Estimates for ideal, clean interfaces

the Cu(111)–Mo2C(111) (ζ-Fe2N type) interface was studied in ML-predicted r2SCAN+rVV10 (remark: this method has passed no lab check, and failed one on pairs that react), where its work of separation equals 3.09 J/m². Within ML-predicted r2SCAN+rVV10, a film of cubic ErSb(100) on tetragonal Zr2Si(101) is found to have a work of separation of 1.92 J/m². Within ML-predicted r2SCAN+rVV10, a film of rhombohedral Bi(0001) on trigonal HfTe2(0001) is found to have a work of separation of 0.33 J/m². Within ML-predicted r2SCAN+rVV10, the Pd(111)–Re-terminated ReB2(0001) (rhenium diboride type) interface (remark: this method has passed no lab check, and failed one on pairs that react) is found to have a work of separation of 4.95 J/m². Fm-3m YH2(111) on P42/mnm Ti2N(210) was studied in ML-predicted r2SCAN+rVV10, where its work of separation equals 1.83 J/m². Within ML-predicted r2SCAN+rVV10, a film of tetragonal Mo2B(001) on tetragonal Ta2Ni(211) is found to have a work of separation of 5.46 J/m². the Cu3Au(111)–MoO2(100) (tugarinovite type) interface was studied in ML-predicted r2SCAN+rVV10 (remark: this method has passed no lab check, and failed one on pairs that react), where its work of separation equals 1.65 J/m². P63/mmc NbSe2(0001) on P-6m2 TaN(10-10) was studied in ML-predicted r2SCAN+rVV10, where its work of separation equals 0.65 J/m². Within ML-predicted r2SCAN+rVV10, a film of tetragonal NbRu(101) on cubic Rh(110) is found to have a work of separation of 5.18 J/m². Within ML-predicted r2SCAN+rVV10, Pm-3m SrHg(110) on Fm-3m Rh(110) is found to have a work of separation of 3.15 J/m². a film of cubic Rb2S(110) on cubic Rb2Se(110) was studied in ML-predicted r2SCAN+rVV10, where its work of separation equals 0.61 J/m². Within ML-predicted r2SCAN+rVV10, a film of cubic NbIr3(100) on tetragonal Sr4P2O(001) (remark: this method failed a lab check: work of separation) is found to have a work of separation of 1.96 J/m². Within ML-predicted r2SCAN+rVV10, a film of cubic ZrRh3(100) on tetragonal Ba2HfS4(001) (remark: this method failed a lab check: work of separation) is found to have a work of separation of 1.67 J/m². Within ML-predicted r2SCAN+rVV10, Fm-3m RbF(100) on Immm RbO(001) is found to have a work of separation of 0.24 J/m². Within ML-predicted r2SCAN+rVV10, a film of tetragonal BaSrTi2O6(110) [perovskite (100)] on cubic BN(100) is found to have a work of separation of 3 J/m². Within ML-predicted r2SCAN+rVV10, P6/mmm MgB2(10-10) on Fm-3m Rh(100) is found to have a work of separation of 4.91 J/m². the La(001)–ZrO2-terminated BaZrO3(001) (cubic perovskite type) interface was studied in ML-predicted r2SCAN+rVV10 (remark: this method failed a lab check: a work of adhesion's change between two substrates), where its work of separation equals 1.67 J/m². a film of cubic PtIn2(111) on tetragonal Nb4O5(101) was studied in ML-predicted r2SCAN+rVV10, where its work of separation equals 1.68 J/m². a film of TaN(10-11) (P-6m2) on hexagonal Hf3Al3C5(0001) was studied in ML-predicted r2SCAN+rVV10, where its work of separation equals 3.3 J/m². a film of orthorhombic Pt3Ge2(001) on tetragonal Bi2OS2(001) was studied in ML-predicted r2SCAN+rVV10 (remark: this method failed a lab check: work of separation), where its work of separation equals 0.46 J/m². Within ML-predicted r2SCAN+rVV10, a film of hexagonal Sm(0001) on hexagonal WC(11-20) is found to have a work of separation of 3.66 J/m². a film of cubic YIr2(111) on trigonal Pr2O2S(0001) was studied in ML-predicted r2SCAN+rVV10 (remark: this method failed a lab check: work of separation), where its work of separation equals 1.62 J/m². Within ML-predicted r2SCAN+rVV10, a film of hexagonal Sr(10-11) on hexagonal Cd(10-10) is found to have a work of separation of 1.46 J/m². Pnma Ir3Si4(100) on I4/mmm Sr3Ti2O7(001) was studied in ML-predicted r2SCAN+rVV10 (remark: this method failed a lab check: work of separation), where its work of separation equals 1.22 J/m².